Estimates, from a fitted model

ML-estimated index of refraction
Cs$_4$MgW$_3$O$_{12}$ is 1.74
Ba2H3I5Sr2 is 2.02
Ho3Fe5O12 is 2.22
Mn2PBrO4 is 1.75
SrMg(PbO$_3$)$_2$ is 2.38
AlZnH$_{13}$SO$_{11}$ is 1.52
Mg$_{0.8}$Zn$_{0.2}$O is 1.80
Tl$_4$Ge$_5$O$_{12}$ is 1.97